Properties predicted by machine learning for possibly hypothetical materials

When the Ca0.5Pb0.5Zr0.5Hf0.5O3/LaGaO3 interface, coherently strained to (001)-oriented BaSnO3 is calculated with an ML model of a dielectric-dependent hybrid + spin-orbit coupling (remark: this method failed a lab check), the electron barrier from the first layer into the second is -0.36 eV.
When the AgNbO3/K0.5Ag0.5SbO3 interface, coherently strained to (001)-oriented LaAlO3 is calculated with an ML model of a dielectric-dependent hybrid + spin-orbit coupling (remark: this method failed a lab check), the electron barrier from the first layer into the second is -1.20 eV.